a-Zr54B28Si18 by ML-r²SCAN (remark: a learned potential made the glass) → mass density 5.70 g/cc
a-P69Si16Nb15 by ML-r²SCAN (remark: a learned potential made the glass) → mass density 3.98 g/cc
a-Si0.74B0.26O0.66N0.81 by ML-r²SCAN+rVV10 (remark: a learned potential made the glass) → mass density 2.55 g/cc
Nb77B14Mo9 metallic glass by ML-r²SCAN (remark: a learned potential made the glass) → mass density 8.11 g/cc
a-Ge37As33Se30 by ML-r²SCAN+rVV10 (remark: a learned potential made the glass) → mass density 4.81 g/cc
a-TiO2-Y2O3-Lu2O3 (molar ratio 78:17.7:4.3) by ML-r²SCAN+rVV10 (remark: a learned potential made the glass) → mass density 4.78 g/cc
amorphous In82Zn7Ag5Sn6 oxide by ML-r²SCAN+rVV10 (remark: a learned potential made the glass) → mass density 6.85 g/cc
a-Te51Se29Ga16Ge4 by ML-r²SCAN+rVV10 (remark: a learned potential made the glass) → mass density 5.22 g/cc